A fitted model's guesses for possibly hypothetical materials:

We ran ML-DFT-r2SCAN on ZnLaBa2 (space group P4/mmm, #123) and found that its bulk modulus is 18 GPa.
We ran ML-DFT-r2SCAN on Pt2BiCe2Ca2Ba2 (space group Cmmm, #65) and found that its bulk modulus is 33 GPa.
When Pt5Cr2Zn3MnSc (space group Pm, #6) is calculated with ML-DFT-r2SCAN, the bulk modulus is 163 GPa.
When W2V5Ca4Na3O20 (space group Cmcm, #63) is calculated with ML-r2SCAN+U, the bulk modulus is 166 GPa.
When Co2MnS8 (space group C2/m, #12) is calculated with ML-DFT-r2SCAN, the bulk modulus is 47 GPa.
When CdLuTlTe3 (space group Cmcm, #63) is calculated with ML-r2SCAN+rVV10, the bulk modulus is 29 GPa.
When AsPH5Cl3O (space group Pca21, #29) is calculated with ML-r2SCAN+rVV10, the bulk modulus is 10 GPa.
We ran ML-DFT-r2SCAN on CoZrSi2B2 (space group Cmce, #64) and found that its bulk modulus is 199 GPa.
When MnCdCa6O8 (space group P21, #4) is calculated with ML-DFT-r2SCAN, the bulk modulus is 126 GPa.
We ran ML-DFT-r2SCAN on Ir3Ti4Mg2Eu8La6 (space group P4/mmm, #123) and found that its bulk modulus is 36 GPa.
We ran ML-DFT-r2SCAN on GeRh3Zn2 (space group P4/mmm) and found that its bulk modulus is 208 GPa.
When Ca2RhZn6 (space group P1) is calculated with ML-DFT-r2SCAN, the bulk modulus is 63 GPa.
We ran ML-DFT-r2SCAN on FeLaGeO5 (space group C2/c, #15) and found that its bulk modulus is 117 GPa.
We ran ML-r2SCAN+U on AgZnGeF6 (space group C2/c) and found that its bulk modulus is 36 GPa.
When RbH3Se2O6 (space group Pnma, #62) is calculated with ML-DFT-r2SCAN, the bulk modulus is 20 GPa.
We ran ML-DFT-r2SCAN on ThGeCa (space group I4/mmm, #139) and found that its bulk modulus is 59 GPa.
We ran ML-r2SCAN+rVV10 on BiYTe (space group I4/mmm, #139) and found that its bulk modulus is 60 GPa.
We ran ML-r2SCAN+U on V2CuO4 (space group I41/a, #88) and found that its bulk modulus is 182 GPa.
When Al4CoSr3O10 (space group Pca21, #29) is calculated with ML-r2SCAN+U, the bulk modulus is 97 GPa.
We ran ML-DFT-r2SCAN on InCN2F (space group Cmmm, #65) and found that its bulk modulus is 74 GPa.
We ran ML-DFT-r2SCAN on VZn4Rh5 (space group P4/mmm, #123) and found that its bulk modulus is 201 GPa.
We ran ML-DFT-r2SCAN on TiCoPtZn (space group F-43m) and found that its bulk modulus is 188 GPa.
When Cd2PtO4 (space group Pbam) is calculated with ML-DFT-r2SCAN, the bulk modulus is 155 GPa.
When In2Sr5As6 (space group Pbam, #55) is calculated with ML-r2SCAN+rVV10, the bulk modulus is 47 GPa.
When SnHfK2Te4 (space group P2/m, #10) is calculated with ML-r2SCAN+rVV10, the bulk modulus is 32 GPa.
We ran ML-r2SCAN+rVV10 on Nd2GeBr2 (space group P-3m1, #164) and found that its bulk modulus is 28 GPa.
We ran ML-DFT-r2SCAN on HGa5 (space group P6/mmm, #191) and found that its bulk modulus is 59 GPa.
We ran ML-DFT-r2SCAN on Mg6AgSn8Au7 (space group P1) and found that its bulk modulus is 73 GPa.
We ran ML-DFT-r2SCAN on CaIrSiO6 (space group P-31c) and found that its bulk modulus is 117 GPa.
We ran ML-DFT-r2SCAN on In3AgSr (space group I4mm, #107) and found that its bulk modulus is 49 GPa.
We ran ML-DFT-r2SCAN on Ti3RuMn4 (space group P4/mmm) and found that its bulk modulus is 120 GPa.
When Cs2Hg3Sn2Se8 (space group P-1) is calculated with ML-r2SCAN+rVV10, the bulk modulus is 17 GPa.